Task: estimate the ML-r2SCAN, quasi-harmonic to first order result for Sn3SiO8 in #71.
Answer: average linear CTE at room temperature (r2SCAN) 5 ×10⁻⁶ K⁻¹

Q: What does ML-r2SCAN, quasi-harmonic to first order give for Rb2HfAlF9 in R3?
A: The average linear CTE at room temperature (r2SCAN) is 25 ×10⁻⁶ K⁻¹.

Q: What does ML-r2SCAN, quasi-harmonic to first order give for Y4Ni2Zn3 in #65?
A: The average linear CTE at room temperature (r2SCAN) is 14 ×10⁻⁶ K⁻¹.

Task: estimate the ML-r2SCAN meta-GGA result for ScGa2AlO6 in #15.
Answer: average linear thermal expansion coefficient at room temperature 5 ×10⁻⁶ K⁻¹

Task: estimate the ML-r2SCAN, quasi-harmonic to first order result for Sc2MgNb in #65.
Answer: average linear CTE at room temperature (r2SCAN) 11 ×10⁻⁶ K⁻¹

Task: estimate the ML-r2SCAN, quasi-harmonic to first order result for MgNiPt2 in #65.
Answer: average linear CTE at room temperature (r2SCAN) 12 ×10⁻⁶ K⁻¹

Task: estimate the ML-r2SCAN meta-GGA result for TiNbN2 in #123.
Answer: average linear thermal expansion coefficient at room temperature 8 ×10⁻⁶ K⁻¹

Task: estimate the ML-r2SCAN+rVV10 result for GeNbO4 in #43.
Answer: average linear thermal expansion coefficient at room temperature 4 ×10⁻⁶ K⁻¹

Q: What does ML-r2SCAN+rVV10 give for GaScAs2 in #122?
A: The average linear thermal expansion coefficient at room temperature is 4 ×10⁻⁶ K⁻¹.

Task: estimate the ML-r2SCAN, quasi-harmonic to first order result for ScTiB4 in #71.
Answer: average linear CTE at room temperature (r2SCAN) 6 ×10⁻⁶ K⁻¹

Q: What does ML-r2SCAN meta-GGA give for AgSmO2 in #6?
A: The average linear thermal expansion coefficient at room temperature is 5 ×10⁻⁶ K⁻¹.

Q: What does ML-r2SCAN meta-GGA give for Zr3O2 in #38?
A: The average linear thermal expansion coefficient at room temperature is 7 ×10⁻⁶ K⁻¹.

Task: estimate the ML-r2SCAN meta-GGA result for Fe3CoB3 in I-4m2.
Answer: average linear thermal expansion coefficient at room temperature 8 ×10⁻⁶ K⁻¹

Task: estimate the ML-r2SCAN meta-GGA result for Sr8Zn3C21 in Imm2.
Answer: average linear thermal expansion coefficient at room temperature 10 ×10⁻⁶ K⁻¹

Task: estimate the ML-r2SCAN, quasi-harmonic to first order result for HgPdS2 in #15.
Answer: average linear CTE at room temperature (r2SCAN) 12 ×10⁻⁶ K⁻¹

Q: What does ML-r2SCAN meta-GGA give for Mg2ZrSn in P4/nmm?
A: The average linear thermal expansion coefficient at room temperature is 15 ×10⁻⁶ K⁻¹.

Q: What does ML-r2SCAN, quasi-harmonic to first order give for MgSb4O9 in P2/c?
A: The average linear CTE at room temperature (r2SCAN) is 6 ×10⁻⁶ K⁻¹.

Q: What does ML-r2SCAN meta-GGA give for thallous chlorate (TlClO3) in #147?
A: The average linear thermal expansion coefficient at room temperature is 31 ×10⁻⁶ K⁻¹.

Q: What does ML-r2SCAN, quasi-harmonic to first order give for Y2RuAg in #225?
A: The average linear CTE at room temperature (r2SCAN) is 11 ×10⁻⁶ K⁻¹.

Task: estimate the ML-r2SCAN meta-GGA result for gallium(II) oxide (GaO) in #58.
Answer: average linear thermal expansion coefficient at room temperature 10 ×10⁻⁶ K⁻¹

Task: estimate the ML-r2SCAN, quasi-harmonic to first order result for cadmium aluminum oxide (CdAl2O4) in #227.
Answer: average linear CTE at room temperature (r2SCAN) 6 ×10⁻⁶ K⁻¹

Q: What does ML-r2SCAN, quasi-harmonic to first order give for NaCaMg4ScPd3 in #8?
A: The average linear CTE at room temperature (r2SCAN) is 18 ×10⁻⁶ K⁻¹.

Q: What does ML-r2SCAN, quasi-harmonic to first order give for Cr3Ni4Ir9Pd6 in #12?
A: The average linear CTE at room temperature (r2SCAN) is 9 ×10⁻⁶ K⁻¹.

Q: What does ML-r2SCAN, quasi-harmonic to first order give for Sn6BiSb2Pt9 in F-43m?
A: The average linear CTE at room temperature (r2SCAN) is 11 ×10⁻⁶ K⁻¹.